Task: estimate the ML-DD-RSH-CAM result for a silicon-on-arsenic substitution in boron subarsenide (B₆As) (remark: further charges may be stable).
Answer: (0/-) defect level above the top of the valence band 0.73 eV

Q: What does ML-HSE06 give for a (001) slab of K₂SnO₂ [I4/mmm, tetragonal] (from the bulk band edges)?
A: The VBM depth below vacuum is 3.38 eV.